Estimates, from a fitted model

# ML-estimated energy gap [eV]; ML-estimated melting temperature [K]; ML-estimated enthalpy of formation ΔH_f [eV per atom]; ML-estimated thermal conductivity [W/(m K)]; ML-estimated volume per atom [Å³]
GeBi₅.₄Sb₀.₆Te₁₀, 0.19, 810, -0.19, 0.82, 32.5
Nd₃TeCl₃O₆, 3.6, 1700, -2.8, 1.47, 16.73
VH₁₈N₃O₇, 4.0, 460, -0.9, 1.86, 7.92
orthorhombic BaO₀.₇₅S₀.₂₅ (space group #57), 3.6, 1900, -2.7, 1.77, 24.2
Zn₃Sb₀.₀₂As₀.₉₈N, 0.8, 1300, -0.17, 3.05, 14.89
EuTeCo, 0.9, 1500, -1.0, 2.45, 23.9
Cs₂Ga₂O₅, 4.1, 1300, -1.9, 1.98, 18.35
RbBiTe₂, 0.58, 1000, -0.61, 0.68, 38.0
K₃Ba₃Co₂Br₄Cl₉, 3.7, 840, -2.1, 0.76, 29.2
orthorhombic Ag₂MnSiSe₄ (space group #31), 2.1, 1100, -0.49, 0.445, 24.3
CsLaZnSe₃, 2.8, 1400, -1.7, 0.80, 32.0
GeBiSe₃, 0.66, 940, -0.34, 0.91, 27.0
BiEu₀.₉₇Ni₀.₀₃O₃, 2.5, 1600, -2.4, 2.31, 15.10
Al₀.₈₈Sc₁.₁₂O₃, 6.4, 2200, -3.7, 7.4, 9.79
Ce₀.₉₈La₀.₀₂TmS₃, 1.3, 1900, -2.4, 1.14, 23.1
ScAgS₂, 2.1, 1500, -1.4, 1.37, 19.86
Mg₂AlAgSe₄, 2.9, 1400, -1.1, 1.03, 24.9
Ba2BO3Br0.3Cl0.7, 5.2, 1600, -3.1, 1.70, 19.37
In₂GaSb₃, 0.28, 820, -0.16, 6.0, 32.2
Ba₁₀Ti₆Sb₁₃, 0.18, 1600, -1.0, 1.11, 33.8
Al₀.₈₅Ga₀.₁₅As, 2.2, 1700, -0.57, 20.4, 22.6
Bi₁.₂₃Sb₀.₇₇Te₃, 0.15, 860, -0.14, 1.24, 32.9
K3AgSn3Te8, 0.9, 800, -0.55, 0.420, 35.4
CaGa₂Se₅S₂, 2.0, 950, -0.9, 0.97, 24.7